A fitted model's guesses for materials that may not exist:

When La2RhPdW [P21/m] is calculated with ML-DFT (r2SCAN), the ρλ along the worst axis is 29.6 ×10⁻¹⁶ Ω m². When Ca3Mg3Al8 [Immm] is calculated with ML-DFT (r2SCAN), the ρλ along the worst axis is 26.6 ×10⁻¹⁶ Ω m². When La2GaPtC [P4/mmm] is calculated with ML-DFT (r2SCAN), the ρλ along the worst axis is 17.0 ×10⁻¹⁶ Ω m². When Y2Pd3AuAl4 [P-4m2] is calculated with ML-DFT (r2SCAN), the ρλ along the worst axis is 22.0 ×10⁻¹⁶ Ω m². We ran ML-DFT (r2SCAN) on Pt5NbGa3 [P63/mcm] and found that its ρλ along the worst axis is 31.2 ×10⁻¹⁶ Ω m². When V5WMn6 [Immm] is calculated with ML-DFT (r2SCAN), the ρλ along the worst axis is 13.0 ×10⁻¹⁶ Ω m². When ZrSbMo7PPd5 [P4/mmm] is calculated with ML-DFT (r2SCAN), the ρλ along the worst axis is 41.4 ×10⁻¹⁶ Ω m². We ran ML-DFT (r2SCAN) on Sc2Hf2Ca3 [C2/m] and found that its ρλ along the worst axis is 66 ×10⁻¹⁶ Ω m².